None of the values below was calculated or measured; each is a machine-learned estimate of what the named method would yield. Some random noise has been added.

In the estimated r2SCAN meta-GGA description of an interface holding Cl at an areal density of 9.8 nm^-2 between Mo(110) and CoSi(110) (remark: not checked against measurements), the work of separation (relaxed separated slabs minus the joined interface, per unit area, with the impurity on its preferred side) is 0.0 J/m^2.
Modelling As on Ge's site next to interstitial Cr in diamond-cubic Ge (Fd-3m) with estimated HSE06 hybrid DFT, one finds that the Eb for neutral defects (positive = bound) is 0.4 eV.
Note that the estimated HSE06 hybrid DFT binding energy (neutral pair from neutral constituents, isolated defects minus complex) for a pair made of a tellurium-for-carbon substitution and interstitial hafnium (Te$_{C}$–Hf$_{i}$) in 3C-SiC (No. 216) is about -0.78 eV.
Method: estimated HSE06 hybrid DFT; property: trap binding energy (last interstitial only, all species neutral, positive if trapped); structure: the Ru interstitial attached to a vacancy whose nearest neighbours include two Bi in diamond cubic Si (Fd-3m, cubic); value: 2.0 eV.
Going by estimated r2SCAN meta-GGA, the interfacial dopant segregation energy for Sb at a site normally held by Si located at the Si(100)/Ba (bcc) boundary (remark: an idealized interface) should be -1.16 eV.
Here the relaxed work of separation for a layer of RuAl(110) on a substrate of ScB2(10-11) with 4.8e14 B atoms per square centimetre sandwiched between them (remark: this method has passed no lab check, and failed one on pairs that react) is given by estimated r2SCAN+rVV10 as 3.9 J/m^2.
